Al11H15N3O6 [P-1]
functional: ML-r²SCAN+rVV10
hole DOS mass mdh: 5.0 m₀

MnV2GaFe9Cu2 [Pmmm]
functional: ML-r²SCAN
elastic constant C12: 114 GPa

cubic CdS(100) grown on rhombohedral RbDyO2(0001)
functional: ML-r²SCAN+rVV10
shortest nearest-neighbor distance across the interface: 2.96 Å

Y4AlSn2MoIr6 [R3m]
functional: ML-r²SCAN
charge-current spin polarization Pj: 6 %